## AgNbO$_3$/LaGa$_{0.5}$Sc$_{0.5}$O$_3$, pseudomorphic on Ba$_{0.5}$Pb$_{0.5}$TiO$_3$(001)
an ML model of a dielectric-dependent hybrid+SOC results
remark: this method failed a lab check
valence band offset of AgNbO$_3$ with respect to LaGa$_{0.5}$Sc$_{0.5}$O$_3$: 0.86 eV

## BiInO3/AgTaO3 on Ba0.5Sr0.5ZrO3(001)
an ML model of a dielectric-dependent hybrid+SOC results
remark: this method failed a lab check
valence band offset of BiInO$_3$ with respect to AgTaO$_3$: 0.08 eV

## LaScO$_3$/CaZr$_{0.5}$Ge$_{0.5}$O$_3$, pseudomorphic on Ba$_{0.5}$Pb$_{0.5}$Sn$_{0.5}$Ti$_{0.5}$O$_3$(001)
an ML model of a dielectric-dependent hybrid+SOC results
remark: this method failed a lab check
valence band offset of LaScO$_3$ with respect to CaZr$_{0.5}$Ge$_{0.5}$O$_3$: 0.45 eV

## β-In0.25Ga1.75O3/β-Al1.25In0.25Ga0.5O3 on β-Ga2O3(010)
an ML model of a dielectric-dependent hybrid+SOC results
remark: this method failed a lab check
valence band offset of β-In$_{0.25}$Ga$_{1.75}$O$_3$ with respect to β-Al$_{1.25}$In$_{0.25}$Ga$_{0.5}$O$_3$: 0.10 eV

## LaScO$_3$/BiGa$_{0.5}$Lu$_{0.5}$O$_3$, pseudomorphic on SrZrO$_3$(001)
an ML model of a dielectric-dependent hybrid+SOC results
remark: this method failed a lab check
valence band offset of LaScO$_3$ with respect to BiGa$_{0.5}$Lu$_{0.5}$O$_3$: -0.80 eV

## β-Al$_{0.75}$In$_{0.25}$GaO$_3$/β-(Al$_{0.25}$Ga$_{0.75}$)$_2$O$_3$, pseudomorphic on β-Al$_{1.25}$Ga$_{0.75}$O$_3$(010)
an ML model of a dielectric-dependent hybrid+SOC results
remark: this method failed a lab check
valence band offset of β-Al$_{0.75}$In$_{0.25}$GaO$_3$ with respect to β-Al$_{0.5}$Ga$_{1.5}$O$_3$: 0.00 eV

## BiAl₀.₇₅Sc₀.₂₅O₃/NaSbO₃, pseudomorphic on SrTiO₃(001)
an ML model of a dielectric-dependent hybrid+SOC results
remark: this method failed a lab check
valence band offset of BiAl$_{0.75}$Sc$_{0.25}$O$_3$ with respect to NaSbO$_3$: 1.51 eV

## SrZrO$_3$/SrSn$_{0.5}$Ti$_{0.5}$O$_3$, pseudomorphic on PbSnO$_3$(001)
an ML model of a dielectric-dependent hybrid+SOC results
remark: this method failed a lab check
valence band offset of SrZrO$_3$ with respect to SrSn$_{0.5}$Ti$_{0.5}$O$_3$: -0.27 eV

## PbSnO$_3$/LaAl$_{0.5}$In$_{0.5}$O$_3$, pseudomorphic on BaTi$_{0.25}$Ge$_{0.75}$O$_3$(001)
an ML model of a dielectric-dependent hybrid+SOC results
remark: this method failed a lab check
valence band offset of PbSnO$_3$ with respect to LaAl$_{0.5}$In$_{0.5}$O$_3$: 0.63 eV

## LaScO$_3$/KTa$_{0.25}$Sb$_{0.75}$O$_3$, pseudomorphic on SrTiO$_3$(001)
an ML model of a dielectric-dependent hybrid+SOC results
remark: this method failed a lab check
valence band offset of LaScO$_3$ with respect to KTa$_{0.25}$Sb$_{0.75}$O$_3$: 0.72 eV

## LaInO$_3$/KTaO$_3$, pseudomorphic on YAlO$_3$(001)
an ML model of a dielectric-dependent hybrid+SOC results
remark: this method failed a lab check
valence band offset of LaInO$_3$ with respect to KTaO$_3$: 0.58 eV

## K$_{0.5}$Na$_{0.5}$TaO$_3$/YInO$_3$, pseudomorphic on LaScO$_3$(001)
an ML model of a dielectric-dependent hybrid+SOC results
remark: this method failed a lab check
valence band offset of K$_{0.5}$Na$_{0.5}$TaO$_3$ with respect to YInO$_3$: -0.08 eV

## β-(Al$_{0.375}$Ga$_{0.625}$)$_2$O$_3$/β-Al$_{0.5}$In$_{0.5}$GaO$_3$, pseudomorphic on β-AlIn$_{0.25}$Ga$_{0.75}$O$_3$(001)
an ML model of a dielectric-dependent hybrid+SOC results
remark: this method failed a lab check
valence band offset of β-Al$_{0.75}$Ga$_{1.25}$O$_3$ with respect to β-Al$_{0.5}$In$_{0.5}$GaO$_3$: -0.31 eV

## KNbO$_3$/K$_{0.5}$Ag$_{0.5}$SbO$_3$, pseudomorphic on SrTiO$_3$(001)
an ML model of a dielectric-dependent hybrid+SOC results
remark: this method failed a lab check
valence band offset of KNbO$_3$ with respect to K$_{0.5}$Ag$_{0.5}$SbO$_3$: -0.52 eV

## SrTiO$_3$/KNb$_{0.25}$Sb$_{0.75}$O$_3$, pseudomorphic on SrTiO$_3$(001)
an ML model of a dielectric-dependent hybrid+SOC results
remark: this method failed a lab check
valence band offset of SrTiO$_3$ with respect to KNb$_{0.25}$Sb$_{0.75}$O$_3$: 0.85 eV

## β-Al1.25In0.25Ga0.5O3/β-Al1.25Ga0.75O3 on β-Al0.5Ga1.5O3(001)
an ML model of a dielectric-dependent hybrid+SOC results
remark: this method failed a lab check
valence band offset of β-Al$_{1.25}$In$_{0.25}$Ga$_{0.5}$O$_3$ with respect to β-Al$_{1.25}$Ga$_{0.75}$O$_3$: 0.03 eV

## CaTiO3/YScO3 on PbSn0.5Ti0.5O3(001)
an ML model of a dielectric-dependent hybrid+SOC results
remark: this method failed a lab check
valence band offset of CaTiO$_3$ with respect to YScO$_3$: 0.14 eV

## β-Al$_{0.75}$In$_{0.25}$GaO$_3$/β-(Al$_{0.375}$Ga$_{0.625}$)$_2$O$_3$, pseudomorphic on β-Al$_{0.25}$Ga$_{1.75}$O$_3$(010)
an ML model of a dielectric-dependent hybrid+SOC results
remark: this method failed a lab check
valence band offset of β-Al$_{0.75}$In$_{0.25}$GaO$_3$ with respect to β-Al$_{0.75}$Ga$_{1.25}$O$_3$: 0.00 eV

## β-Al$_{0.5}$In$_{0.25}$Ga$_{1.25}$O$_3$/β-AlIn$_{0.5}$Ga$_{0.5}$O$_3$, pseudomorphic on β-Al$_{1.25}$Ga$_{0.75}$O$_3$(010)
an ML model of a dielectric-dependent hybrid+SOC results
remark: this method failed a lab check
valence band offset of β-Al$_{0.5}$In$_{0.25}$Ga$_{1.25}$O$_3$ with respect to β-AlIn$_{0.5}$Ga$_{0.5}$O$_3$: 0.12 eV

## β-Al0.25Ga1.75O3/β-Ga2O3 on β-Al0.75In1.25O3(010)
an ML model of a dielectric-dependent hybrid+SOC results
remark: this method failed a lab check
valence band offset of β-Al$_{0.25}$Ga$_{1.75}$O$_3$ with respect to β-Ga$_2$O$_3$: 0.03 eV

## KNbO3/Ba0.5Pb0.5HfO3 on Ca0.5Pb0.5Zr0.5Sn0.5O3(001)
an ML model of a dielectric-dependent hybrid+SOC results
remark: this method failed a lab check
valence band offset of KNbO$_3$ with respect to Ba$_{0.5}$Pb$_{0.5}$HfO$_3$: -0.41 eV

## β-Al$_{1.5}$In$_{0.25}$Ga$_{0.25}$O$_3$/β-AlGaO$_3$, pseudomorphic on β-AlGaO$_3$(010)
an ML model of a dielectric-dependent hybrid+SOC results
remark: this method failed a lab check
valence band offset of β-Al$_{1.5}$In$_{0.25}$Ga$_{0.25}$O$_3$ with respect to β-AlGaO$_3$: -0.19 eV

## LaAl$_{0.5}$Sc$_{0.5}$O$_3$/Y$_{0.5}$Bi$_{0.5}$Al$_{0.25}$Sc$_{0.75}$O$_3$, pseudomorphic on LaScO$_3$(001)
an ML model of a dielectric-dependent hybrid+SOC results
remark: this method failed a lab check
valence band offset of LaAl$_{0.5}$Sc$_{0.5}$O$_3$ with respect to Y$_{0.5}$Bi$_{0.5}$Al$_{0.25}$Sc$_{0.75}$O$_3$: -0.88 eV

## β-Al1.5In0.25Ga0.25O3/β-Al0.75In0.5Ga0.75O3 on β-Ga2O3(001)
an ML model of a dielectric-dependent hybrid+SOC results
remark: this method failed a lab check
valence band offset of β-Al$_{1.5}$In$_{0.25}$Ga$_{0.25}$O$_3$ with respect to β-Al$_{0.75}$In$_{0.5}$Ga$_{0.75}$O$_3$: -0.41 eV